Rough figures, taken from calculations and perturbed at random.

Approximate HSE puts the transition level below conduction band (+1/0) for a pair made of La on the Al site and La on the Al site in alpha-Al2O3 at 6.90 eV.
Note on the S-doped Mo Σ7(123) grain boundary (interstitial site 2): segregation energy per defect with approximate r2SCAN (Ansatz, on a learned potential's structure, mesh ang: 32) is about -2.62 eV.
For Mn replacing Al or Ga at the interface of Al0.25Ga0.75As grown on GaAs(001) (1.56×10¹⁴ cm⁻²), the approximate r²SCAN segregation energy (from the interior of Al0.25Ga0.75As) is about -0.01 eV.
Applied to Pb substituting for Ge or Si at the Si0.5Ge0.5/Si(110) heterointerface (1.19×10¹⁴ cm⁻²) (remark: the alloy is an ordered stand-in), approximate HSE gives the segregation energy (from the interior of Si0.5Ge0.5) as -0.08 eV.
